Compound & Method & Remark & Hole barrier from the first layer into the second [eV] \\
\hline
InxGa1−xAs (x = 0.8125)/In0.25Al0.75As0.5Sb0.5 heterojunction on a (110) InP substrate & ML-HSE06 + SOC & this method failed a lab check & -0.07 \\